Surrogate-model predictions for materials that may not exist (not first-principles results).

| crystal | theory | GB segregation free energy [eV] |
|---|---|---|
| bismuth in nickel at 400 K | ML-DFT (r2SCAN) | -1.16 |
| Zn in Pd at 600 K | ML-DFT (r2SCAN) | -0.11 |
| iodine in nickel at 750 K | ML-DFT (r2SCAN) | -1.31 |
| boron in tantalum at 700 K | ML-DFT (r2SCAN) | -2.59 |
| calcium in aluminum at 450 K | ML-DFT (r2SCAN) | -1.12 |
| manganese in gold at 900 K | ML-DFT (r2SCAN) | -0.05 |
| rhenium in nickel at 800 K | ML-DFT (r2SCAN) | -0.16 |
| antimony in gold at 550 K | ML-DFT (r2SCAN) | -0.36 |
| gallium in copper at 700 K | ML-DFT (r2SCAN) | -0.22 |
| bismuth in ruthenium at 550 K | ML-DFT (r2SCAN) | -1.06 |
| barium in tantalum at 550 K | ML-DFT (r2SCAN) | -1.70 |
| La in Pd at 850 K | ML-DFT (r2SCAN) | -0.89 |